Calculated results with some random noise added

HfO2 (Pca21), Zr on Hf's site next to Zr on Hf's site by approximate DFT-HSE06 -> pairing energy ((Zr_Hf-Zr_Hf)′ from Zr_Hf′ + Zr_Hf×, positive = bound) 0.46 eV
monoclinic ZrO2 (P2_1/c), tantalum–hydrogen complex (Ta_Zr–H_i) by approximate DFT-HSE06 -> pairing energy ((Ta_Zr-H_i)′ from Ta_Zr× + H_i′, positive = bound) 0.19 eV